Estimates for ideal, clean interfaces

Task: estimate the surrogate r2SCAN+rVV10 result for P63/mmc K3P(0001) on P4mm BaTiO3(100).
Answer: work of separation 0.8 J m-2

Task: estimate the surrogate r2SCAN+rVV10 result for cubic zirconium nitride (100) on a cubic silver molybdate (110) substrate (remark: this method failed a lab check: work of separation).
Answer: work of separation 2.8 J m-2

Task: estimate the surrogate r2SCAN+rVV10 result for monoclinic hafnium triselenide (10-1) on an anosovite-type tantalum(V) nitride (001) substrate.
Answer: work of separation 1.1 J m-2

Q: What does surrogate r2SCAN+rVV10 give for D03 LaMg3(110) on a rhombohedral lanthanum aluminate (10-14) substrate (remark: this method failed a lab check: work of separation)?
A: The work of separation is 1.8 J m-2.

Q: What does surrogate r2SCAN+rVV10 give for I4/mmm HfH2(112) on I-43d Cu15Si4(100)?
A: The work of separation is 2.8 J m-2.

Task: estimate the surrogate r2SCAN+rVV10 result for nickel(001)/Al-terminated titanium aluminum carbide 312 (0001) (312 MAX structure) (remark: this method has passed no lab check, and failed one on pairs that react).
Answer: work of separation 4.5 J m-2

Task: estimate the surrogate r2SCAN+rVV10 result for rhombohedral nickel subsulfide (01-12) on a Cu3Au-type NbIr3(100) substrate.
Answer: work of separation 3.8 J m-2

Task: estimate the surrogate r2SCAN+rVV10 result for rhombohedral perovskite LaCuO3(11-20) on a tetragonal Zr5Te4(100) substrate.
Answer: work of separation 3.6 J m-2